{"compound": "Mg₃Co₂(310) surface", "space_group": "#213", "method": "ML-RPBE", "adsorption energy of H by RPBE [eV]": -0.52}
{"compound": "Hf₇Rh₂B₁₀", "space_group": "#65", "method": "ML-DFT-r2SCAN", "estimated band gap [eV]": 0.00}
{"compound": "I41md NbP(001) on P-62m CaAgP(10-10)", "method": "ML-r2SCAN+rVV10 with HSE06 band edges", "remark": "this method failed a lab check", "electron barrier [eV]": -0.02}
{"compound": "Co₂Si", "space_group": "#62", "method": "ML-r2SCAN, quasi-harmonic to first order", "mean linear thermal expansion at 300 K by r2SCAN [10⁻⁶/K]": 10.5}